{"formula": "Y₂IrAuGa₄", "sg": "Amm2, No. 38", "case": "neutral Va_Y defect, in the yttrium-rich limit", "xc": "ML-r²SCAN", "formation energy [eV]": 3.6}
{"formula": "PdFeIn₂", "sg": "Cmcm, No. 63", "case": "neutral Va_In defect, in the indium-rich limit", "xc": "ML-r²SCAN", "formation energy [eV]": 1.1}
{"formula": "CdSi₄Sn₂Se₈", "sg": "P1̄, No. 2", "case": "neutral Va_Se defect, in the selenium-rich limit", "xc": "ML-r²SCAN", "formation energy [eV]": 2.1}
{"formula": "HgCd₃Te₄", "sg": "Pmn2₁, No. 31", "case": "neutral Va_Hg defect, in the mercury-rich limit", "xc": "ML-r2SCAN+rVV10", "formation energy [eV]": 1.8}
{"formula": "Sr2Pd4AgSb3", "sg": "P-4m2", "case": "neutral Pd vacancy, Pd-rich", "xc": "ML-r²SCAN", "formation energy [eV]": 0.8}
{"formula": "Hf10Ge6BIr", "sg": "Cmcm", "case": "neutral Hf vacancy, Hf-rich", "xc": "ML-r²SCAN", "formation energy [eV]": 2.4}
{"formula": "LaVCo3B4C4", "sg": "R-3m", "case": "neutral C vacancy, C-rich", "xc": "ML-r²SCAN", "formation energy [eV]": 0.8}
{"formula": "Sc₂Zr₂Rh₃", "sg": "R3̄m, No. 166", "case": "neutral Va_Sc defect, in the scandium-rich limit", "xc": "ML-r²SCAN", "formation energy [eV]": 2.5}